Surrogate-model predictions

ML-estimated r2SCAN+rVV10 predicts that KAuO₂(010) [Pmmm] with a Fe₃O₄(100) [Fd3̄m] overlayer (remark: this method failed a lab check: work of separation) has a work of separation of 0.6 J/m².

ML-estimated r2SCAN+rVV10 gives Ga₄GeO₈(001) [C2/m] with a V(110) [Im3̄m] overlayer (remark: this method failed a lab check: work of separation) a work of separation of 4 J/m².